Values estimated by a neural network for possibly hypothetical materials (not simulated directly)

* Rb2CeAg2Se4 (space group C2/m): ML-r²SCAN+rVV10 effective hole mass 1.3 m_e
* BiScO3/Sr0.5Pb0.5HfO3 on SrSnO3(001): an ML model of a dielectric-dependent hybrid + spin-orbit coupling (remark: this method failed a lab check) CBM of Sr0.5Pb0.5HfO3 relative to BiScO3 0.7 eV
* W (space group Im-3m), dilute Ga solute: ML-r²SCAN heat of solution with respect to the pure elemental solute 0.7 eV
* Sc2Ta6AlIn4Sn3C4 (space group P4/mmm, #123): ML-GGA-PBEsol G 50 GPa
* Si7N(02-21) slab (space group R-3, #148): ML-r²SCAN vacuum work function 4.7 eV
* InxAl1−xN (x = 0.0625)–AlxGa1−xN (x = 0.25) heterointerface, strained to GaN (0001): ML-HSE06 + spin-orbit coupling (remark: this method failed a lab check) CBM of Al0.25Ga0.75N relative to In0.0625Al0.9375N -0.7 eV
* film of Au(111) on Ti-terminated Mn5Si3-type Ti5Si3(10−11): ML-r²SCAN+rVV10 (remark: this method failed a lab check) ideal work of separation 3.3 J/m^2
* CaIn4S7 (space group Pmn2_1, #31), point defect Pr_Ca: ML-r²SCAN with HSE06 band edges (remark: further charges may be stable; 4f levels left out) transition level ε(+/0) measured from the VBM 2.7 eV